According to ML-r2SCAN, Mg3Ni6HgGa2 (space group I4/mmm) has a cohesive energy of 3.48 eV per atom. At the ML-r2SCAN level, Rb6S (space group P-1) shows a vibrational free energy at 1000 K of -623 meV/atom. According to ML-r²SCAN + SOC, Ca6Hf3MgS3O22 (space group P-31c) has a k-linear spin-splitting coefficient of the valence band of 0.0000 eV Å. At the ML-r2SCAN level, Ir5Cu (space group No. 200) (remark: probably metallic, and in good metals electrons carry most of the heat) shows a glass limit of κ_lat of 1.06 W/(m K). According to ML-r2SCAN, Ag3Ga4P3S15 (space group No. 5) has a mass-specific isochoric heat capacity at 298 K of 0.461 kJ/(kg K). According to ML-r2SCAN, Co4GaLu4Si3S12 (space group No. 11) has a mass-specific isochoric heat capacity at 298 K of 0.364 kJ/(kg K). According to ML-r2SCAN, Cu2FeCa (space group No. 129) has a magnetic moment of 0.308 Bohr magnetons per atom. According to ML-r²SCAN+U and HSE06, Sr2B2O5 (space group Pbam) has a highest infrared-active longitudinal optical mode frequency of 1489 cm^-1. At the ML-r²SCAN+rVV10 level, Sc3PBr4 (space group No. 11) shows a volume of 24.8 Å^3/atom. At the ML-r²SCAN with HSE06 band edges level, AlN(0001) contacted by IrGe (remark: this method failed a lab check) shows a φBp of 2.71 eV. According to ML-r²SCAN+rVV10, hexagonal Ho(0001) deposited on tetragonal FePt(101) has a Φ(Ho) − Φ(FePt) of -1.48 eV. At the ML-r2SCAN level, a neutral Zr vacancy in Zr3Np2Ti3Ge6O24 (space group Cc) (Zr-rich) shows an unrelaxed formation energy E_f of 13.7 eV.